Surrogate-model predictions

Crystal; Method; Remark; Result
rhombohedral KHoS₂(101̄4) on top of orthorhombic Bi₂GeO₅(110); ML-r²SCAN+rVV10; -; work of separation (WoS) 0.75 J m-2
hexagonal AlB₂(0001) on top of NiAs-type RhTe(101̄0); ML-r²SCAN+rVV10; -; work of separation (WoS) 2.24 J m-2
cubic HfPdSn(100) on top of cubic KHgF₃(100); ML-r²SCAN+rVV10; -; work of separation (WoS) 3.54 J m-2
cubic Ir(100) on top of rutile-type IrO₂(101); ML-r²SCAN+rVV10; -; work of separation (WoS) 3.48 J m-2
TaN(101̄1) (P6̄2m) on top of body-centered cubic Nb(110); ML-r²SCAN+rVV10; -; work of separation (WoS) 4.15 J m-2
cubic Ir₃Ge₇(100) on top of α-Al(100); ML-r²SCAN+rVV10; -; work of separation (WoS) 2.3 J m-2
MAX-phase Ti₂GaN(0001) on top of B2 PrCd(111); ML-r²SCAN+rVV10; -; work of separation (WoS) 2.66 J m-2
cubic TiN(100) on top of NaCl-type NdS(100); ML-r²SCAN+rVV10; -; work of separation (WoS) 1.13 J m-2
Ag(111) on TiSi-ended Ti5Si3(0001) (Mn5Si3 structure); ML-r²SCAN+rVV10; this method has passed no lab check, and failed one on pairs that react; interfacial cleavage energy 2.29 J m-2
orthorhombic Pd₇Se₄(010) on top of tetragonal CdZnTe₂(112) [zincblende (110)]; ML-r²SCAN+rVV10; this method failed a lab check: work of separation; work of separation (WoS) 1 J m-2
monoclinic TaSe₃(101̄) on top of orthorhombic Fe₃Al₂Si₄(001); ML-r²SCAN+rVV10; -; work of separation (WoS) 1.58 J m-2
L12 ThRh₃(111) on top of hexagonal YCu₅(0001); ML-r²SCAN+rVV10; -; work of separation (WoS) 3.76 J m-2
tetragonal FeF₂(101) on top of tetragonal MgF₂(101); ML-r²SCAN+rVV10; -; work of separation (WoS) 1.77 J m-2
B-terminated MoB₂(0001) (rhombohedral MoB₂ structure) covered by Al(111); ML-r²SCAN+rVV10; this method has passed no lab check, and failed one on pairs that react; interfacial cleavage energy 2.48 J m-2
monoclinic MgWO₄(010) on top of rhombohedral AlF₃(011̄2); ML-r²SCAN+rVV10; -; work of separation (WoS) 0.79 J m-2
Cmcm ZrSi(111) on P21/c TaON(100); ML-r²SCAN+rVV10; this method failed a lab check: work of separation; work of separation (WoS) 1.73 J m-2